Estimates for ideal, clean interfaces

| Formula | Functional | Ideal work of separation [J/m2] |
|---|---|---|
| hexagonal AuSn(10-10)/hexagonal WN(10-10) junction | ML-estimated r2SCAN+rVV10 | 0.9 |